These calculated values have been blurred a little, so none is exact

α-Al2O3, complex of substitutional carbon on the oxygen sublattice and titanium substituting for aluminum / approximate HSE06 (remark: C_O–Ti_Al(+5) may not be converged; C_O–Ti_Al(+4) may not be converged) / transition level above valence band (+5/+4): 1.64 eV
HfO2 in Pca21, nearest-neighbour configuration of the O vacancy and a vacancy left by a missing Hf atom / approximate HSE06 (remark: v_Hf–v_O(-4) may not be converged; v_Hf–v_O(-6) may not be converged) / -4/-6 charge-state transition energy above the VBM: 5.65 eV
wurtzite GaN, Be on Ga's site next to Mn on Ga's site / approximate HSE06 / +1/0 level below the conduction band minimum: 2.17 eV